Estimated by a model fitted to DFT

compound; theory; remark; separation work [J m-2]
NbGe2(10-10) on a Cr(110) substrate; estimated r2SCAN+rVV10; -; 3.41
LaTe(100) on a Ti3O(0001) substrate; estimated r2SCAN+rVV10; -; 1.83
CaZn2P2(10-11) on a GdNbO4(110) substrate; estimated r2SCAN+rVV10; -; 0.77
YH2(111) on an Au(111) substrate; estimated r2SCAN+rVV10; -; 2.3
CoSn(10-10) on a BiNbO4(110) substrate; estimated r2SCAN+rVV10; this method failed a lab check: work of separation; 1.42
Co2B(101) on a PrPt2(110) substrate; estimated r2SCAN+rVV10; -; 3.5
Be2C(111) on a FeAs2(001) substrate; estimated r2SCAN+rVV10; -; 1.44
Pd(100) on an AgScSe2(0001) substrate; estimated r2SCAN+rVV10; this method failed a lab check: work of separation; 1.61